ML-HSE06 + spin-orbit coupling gives the GaAs/GaSb heterojunction, pseudomorphic on GaAs(001) (remark: this method failed a lab check) a CBO (second layer relative to the first layer) of 0.2 eV.

ML-HSE06 + spin-orbit coupling predicts that the In0.75Al0.25Sb/AlSb heterojunction, pseudomorphic on InAs0.5Sb0.5(001) (remark: this method failed a lab check) has a CBO (second layer relative to the first layer) of 0.4 eV.

ML-HSE06 + spin-orbit coupling predicts that the In0.125Al0.875As/Al0.1875Ga0.8125As0.5P0.5 heterojunction, pseudomorphic on Si0.5Ge0.5(001) (remark: this method failed a lab check) has a CBO (second layer relative to the first layer) of 0.2 eV.

ML-HSE06 + spin-orbit coupling gives the Hg0.3125Zn0.6875Te/In0.75Al0.25As0.6875Sb0.3125 heterojunction, pseudomorphic on GaSb(001) (remark: this method failed a lab check) a CBO (second layer relative to the first layer) of -0.6 eV.

ML-HSE06 + spin-orbit coupling predicts that the Zn0.5625Cd0.4375S0.3125Se0.6875/Hg0.4375Zn0.5625S0.4375Se0.5625 heterojunction, pseudomorphic on Al0.125Ga0.875Sb(110) (remark: this method failed a lab check) has a CBO (second layer relative to the first layer) of -0.5 eV.

ML-HSE06 + spin-orbit coupling gives the GaSb/In0.4375Al0.5625Sb heterojunction, pseudomorphic on AlP0.25Sb0.75(001) (remark: this method failed a lab check) a CBO (second layer relative to the first layer) of 0.1 eV.

ML-HSE06 + spin-orbit coupling gives In0.4375Ga0.5625As/GaAs0.8125P0.1875 on GaAs(001) (remark: this method failed a lab check) a CBO (second layer relative to the first layer) of 0.4 eV.

ML-HSE06 + spin-orbit coupling predicts that the GaAs0.6875Sb0.3125/AlAs0.375Sb0.625 heterojunction, pseudomorphic on InP(001) (remark: this method failed a lab check) has a CBO (second layer relative to the first layer) of 0.5 eV.

ML-HSE06 + spin-orbit coupling gives the Zn0.1875Mg0.8125S/AlSb heterojunction, pseudomorphic on GaSb(001) (remark: this method failed a lab check) a CBO (second layer relative to the first layer) of 0.4 eV.

ML-HSE06 + spin-orbit coupling gives the In0.5625Ga0.4375As/In0.5Al0.5As0.5P0.5 heterojunction, pseudomorphic on InP(001) (remark: this method failed a lab check) a CBO (second layer relative to the first layer) of 0.8 eV.

ML-HSE06 + spin-orbit coupling gives the In0.125Al0.875As/In0.75Ga0.25P heterojunction, pseudomorphic on GaAs(001) (remark: this method failed a lab check) a CBO (second layer relative to the first layer) of -0.2 eV.

ML-HSE06 + spin-orbit coupling predicts that the GaN/Si0.6875Ge0.21875Sn0.09375 heterojunction, pseudomorphic on GaAs(001) (remark: this method failed a lab check) has a CBO (second layer relative to the first layer) of -0.2 eV.

ML-HSE06 + spin-orbit coupling predicts that the In0.25Al0.1875Ga0.5625N/ZnO heterojunction, pseudomorphic on ZnO(0001) (remark: this method failed a lab check) has a CBO (second layer relative to the first layer) of 0.0 eV.

ML-HSE06 + spin-orbit coupling predicts that the Al0.125Ga0.875N/In0.375Al0.1875Ga0.4375N heterojunction, pseudomorphic on Al0.6875Ga0.3125N(10−10) (remark: this method failed a lab check) has a CBO (second layer relative to the first layer) of -0.9 eV.

ML-HSE06 + spin-orbit coupling gives InAs0.3125P0.6875/In0.5625Ga0.4375As on In0.25Ga0.75As(001) (remark: this method failed a lab check) a CBO (second layer relative to the first layer) of -0.1 eV.

ML-HSE06 + spin-orbit coupling gives the In0.875Ga0.125P/Al0.875Ga0.125As0.9375Sb0.0625 heterojunction, pseudomorphic on In0.25Al0.75As(001) (remark: this method failed a lab check) a CBO (second layer relative to the first layer) of 0.4 eV.